These calculated values have been blurred a little, so none is exact.

Estimated binding energy (positive if they attract) (Sn_Hf(0) + O_i(+2) → Sn_Hf–O_i(+2)) for Sn on Hf's site next to interstitial O in monoclinic HfO2 (P21/c) (approximate PBE0): 0.53 eV.
Our approximate DFT-HSE06 estimate of the binding energy (positive if they attract) (Fermi level at the conduction band's bottom) for a F interstitial defect paired with a substitutional As impurity at the Si site (F$_{\mathrm{i}}$–As$_{\mathrm{Si}}$) in 4H-silicon carbide (P6$_{3}$mc, hexagonal) is about 0.9 eV.
With approximate DFT-HSE06, the binding energy (positive if they attract) (Fermi level at mid-gap) for Mg on Zr's site next to Ti on Zr's site in monoclinic ZrO2 (P21/c) is 0.5 eV.
For an oxygen–hafnium divacancy (VO–VHf) in ferroelectric orthorhombic hafnium oxide (remark: v_Hf(-4) may not be converged; v_Hf can rearrange into a lower defect), approximate PBE0 gives the binding energy (positive if they attract) (v_Hf(-4) + v_O(+2) → v_Hf–v_O(-2)) as 3.49 eV.
For a substitutional Sn impurity at the Si site paired with a substitutional N impurity at the O site (SnSi–NO) in α-quartz silica (remark: the host may rearrange around N_O–Sn_Si(+3); N_O–Sn_Si(+3) may not be converged), we find the approximate DFT-HSE06 binding energy (positive if they attract) (N_O(+1) + Sn_Si(0) + 2 h⁺ → N_O–Sn_Si(+3)) to be 0.83 eV.
In the case of an O vacancy paired with a substitutional Si impurity at the Ge site (VO–SiGe) in α-quartz germanium dioxide (remark: Si_Ge–v_O(+2) may not be converged), the binding energy (positive if they attract) (Fermi level at mid-gap) from approximate DFT-HSE06 is -0.66 eV.
The table lists the approximate DFT-r2SCAN binding energy (positive if they attract) (C_O(+1) + Nb_Hf(+1) → C_O–Nb_Hf(+2)) for C on O's site next to Nb on Hf's site in monoclinic HfO2 (P21/c) as about 0.8 eV.
For F on O's site next to S on O's site in β-Ga2O3 (C2/m), the approximate PBE0 binding energy (positive if they attract) (F_O(+1) + S_O(+2) → F_O–S_O(+3)) is -0.50 eV.
